Properties predicted by machine learning

Formula, Space group, Case, Theory, Remark, Result
a-Si0.6Sr0.4O1.6/SiGe interface, -, -, ML-r²SCAN with hybrid band edges, a learned potential made the glass; this method failed a lab check, conduction band offset ΔE_c (positive if lower in SiGe) 2.66 eV
LuCr on amorphous Al2O3, -, -, ML-r²SCAN, a learned potential made the glass, unrelaxed W_sep 3.51 J m-2
Ba1 Mg1 O6 Pt2, No. 71, "Ba vacancy migration, ion charge: 2, path: the easiest", ML-HSE06 on a learned potential's paths, -, barrier height for migration 1.83 eV
BaSe(100) on top of AgScSe2(10-12), -, -, ML-r²SCAN+rVV10 with HSE06 band edges, -, valence band offset ΔE_v (positive if lower in AgScSe2) -0.95 eV
Be2 C3 W2, No. 166, -, "ML-r²SCAN, quasi-harmonic to first order", -, average linear CTE at 300 K (r2SCAN) 5.0 ppm/K
Si(111) contacted by WGe2, -, -, ML-r²SCAN with HSE06 band edges, this method failed a lab check, n-type Schottky barrier height 0.56 eV
Ti3B4(001)/MoO3(100), -, -, ML-r²SCAN+rVV10 with HSE06 band edges, this method failed a lab check, n-type Schottky barrier height 0.12 eV
La4 Nb1 V1, No. 47, -, ML-r²SCAN, -, incompressibility 36.9 GPa
Pd2CdS3, Fdd2, "Pd migration by the interstitial mechanism, charge: 2, path: the easiest", ML-HSE06 on a learned potential's paths, -, barrier height for migration 0.47 eV
Ca2 O8 Sr1 V2, No. 166, -, ML-HSE, -, estimated VBM–CBM gap 5.14 eV
Br4 Nb1 S2 Se2 U3, No. 4, -, ML-r²SCAN0, -, static dielectric constant ε_0 12.6
melt-quenched amorphous Y50As33Se9Te8, -, -, ML-r²SCAN+rVV10, a learned potential made the glass, Young's modulus (Y) 64 GPa
Nb3B4(001) covered by Pd3Sn(100), -, -, ML-r²SCAN+rVV10, this method failed a lab check, W_sep 4.46 J m-2
Lu2 O4 Sr1, No. 63, "Sr vacancy migration, ion charge: 2, path: the easiest", ML-r²SCAN on a learned potential's paths, -, barrier height for migration 1.25 eV
Pt in Rh at 500 K, -, -, ML-r²SCAN, -, free energy of grain boundary segregation -0.22 eV
Pnma Co2Si(101) on P63/mmc Zr(0001), -, -, ML-r²SCAN+rVV10, this method failed a lab check, W_sep 4.81 J m-2
K3ScTiSiO7, P-1, -, ML-r²SCAN, without LO-TO splitting, top zone-centre optical mode 974 cm^-1
Ga1 Ge3 La3 Ni1 S10, No. 173, -, ML-r²SCAN and HSE06, -, static dielectric constant ε_0 14.6
As2 Ba1 Cd1 K2, No. 26, -, ML-r²SCAN+rVV10, -, incompressibility 29.9 GPa
amorphous Sc57As43 oxide, -, -, an ML model of a learned potential, -, dens. 3.87 g/cm^3
melt-quenched amorphous As52Se30Sb18, -, -, ML-r²SCAN with HSE06's shift, a learned potential made the glass; this method failed a lab check, estimated Tauc band gap 0.88 eV
monolayer SnO on Cu3Au(111), -, -, ML-r²SCAN+rVV10, -, unrelaxed work of adhesion 1.19 J m-2
"a-SiO2/(Ho,Bi)O_x/a-HfO2 (Ho:Bi = 50:50 in the interlayer)", -, -, ML-r²SCAN, a learned potential made the glass; this method failed a lab check; the HfO2 is largely crystalline, Vth change -0.550 V
GaAs/Zn0.4375Cd0.3125Mg0.25S0.375Se0.625 heterojunction on a (001) InP substrate, -, -, ML-HSE06 with spin–orbit coupling, this method failed a lab check, valence band offset ΔE_v (positive if lower in Zn0.4375Cd0.3125Mg0.25S0.375Se0.625) 1.30 eV
O5 Pd2 S1, No. 122, O vacancy defect, ML-r²SCAN with HSE06 band edges, further charges may be stable, charge-state transition level (0/+) referenced to the VBM 0.24 eV
Cd(0001)–monolayer PtTe2 interface, -, -, ML-r²SCAN+rVV10, -, unrelaxed work of adhesion 0.57 J m-2
a-Fe42C36Co22, -, -, ML-r²SCAN, a learned potential made the glass, dens. 7.19 g/cm^3
Mn, No. 194, dilute limit of Fe doping, ML-r²SCAN, -, impurity solution energy relative to its pure element -0.03 eV
Ir1 Te12 V5, No. 8, -, ML-r²SCAN+rVV10, -, ħω_p 1.38 eV
Al1 O4 V1, No. 12, -, ML-r²SCANh, -, static dielectric constant ε_0 18.4
Td-MoTe2–monolayer ZrS3 interface, -, -, ML-r²SCAN+rVV10 with HSE06 band edges, this method failed a lab check, n-type Schottky barrier height 0.25 eV
Ag1 N4 Pd2, No. 141, -, ML-r²SCAN, -, formation energy 0.26 eV per atom